Note: every value here is a machine-learned estimate of the named method's result; none was calculated or measured. Some random noise has been added.

With ML-predicted HSE06, the defect-pair binding energy (all species neutral, positive for attraction) for O at a site normally held by C directly beside a single Ta atom replacing Si in 3C-SiC is 0.83 eV.
The value we adopt for the ML-predicted HSE06 neutral complex binding energy of a pair of adjacent defects in Hf0.5Zr0.5O2 in hafnia's polar orthorhombic form, with Hf and Zr in alternate (001) planes comprising one S atom in an interstitial position and a vacancy left by a missing Zr atom is 8.62 eV.
For a pair of adjacent defects in AlN comprising substitutional Li on the Al site and the Pd interstitial, the ML-predicted HSE06 pair binding energy (energy of the isolated neutral defects minus that of the neutral pair) is about 6.15 eV.
With exchange and correlation described by ML-predicted HSE06, the pair binding strength (energy by which the neutral pair lies below its separate neutral constituents) for one F atom in place of a host P atom in the first coordination shell of the V_In defect in InP (F-43m) is 2.5 eV.
Applied to a pair of adjacent defects in C comprising a single Sb atom replacing C and the B_i defect, ML-predicted HSE06 gives the pairing energy (isolated neutral defects minus neutral pair, positive if bound) as 2.2 eV.
Entry for an interstitial Co atom and one H atom in place of a host O atom side by side in θ-Al2O3: ML-predicted HSE06 pairing energy (isolated neutral defects minus neutral pair, positive if bound) = 3.35 eV.
Our ML-predicted HSE06 estimate of the binding energy for a single Co atom replacing Si next to interstitial Co in zircon, ZrSiO4 (remark: all defects neutral) is about 5.6 eV.
The ML-predicted HSE06 data give the neutral-pair binding energy for Sc2O3 (Ia-3) containing a single Hf atom replacing Sc and substitutional W on the Sc site as nearest neighbours as -0.3 eV.
